Provenance: each value below was estimated by a machine-learned model emulating the named method, and none was calculated or measured. Some random noise has been added.

We report the ML-predicted r2SCAN film-substrate work of separation (including relaxation, with the impurity remaining on the surface where it is more stable) for the Co(0001)/Sr-ended orthorhombic perovskite-type SrHfO3(101) boundary decorated with N at 0.18 monolayer coverage (remark: not checked against measurements) as 0.9 J/m2.
The ML-predicted r2SCAN+rVV10 data give the relaxed separation work for the interface between Pt(111) and GeO2(101) (rutile structure) containing 1.2e15 Zr atoms per square centimetre (remark: this method failed a lab check: a work of adhesion's change between two substrates) as 5.5 J/m².
The ML-predicted r2SCAN interfacial segregation energy for an extra Fe atom between lattice sites located at the Ge(111)/TiSi2 boundary (remark: an idealized interface) is -2.8 eV.
ML-predicted HSE06 | a vacancy whose nearest neighbours include one Be in silicon after capturing one Cr atom in an interstitial position | interstitial detachment energy (cost of moving the added interstitial far from the cluster, all species neutral) | 2.7 eV
The predicted work of separation for the Ir(001)/TiN(001) (rock salt structure) interface after the addition of Mn at an areal density of 7.5 nm^-2 (remark: this method has passed no lab check, and failed one on pairs that react), using ML-predicted r2SCAN+rVV10, is 4.0 J/m².
[ML-predicted HSE06] The pair binding energy for Nb at a site normally held by Si with the Nb-on-Si substitution as its nearest neighbour in orthorhombic Si2N2O (remark: all defects neutral) is 1.3 eV.
Note that the ML-predicted HSE06 capture energy (drop in energy on adding one neutral interstitial to the neutral cluster) for the defect in silicon made by adding an extra Sc atom between lattice sites to the C4V cluster is 5.9 eV.
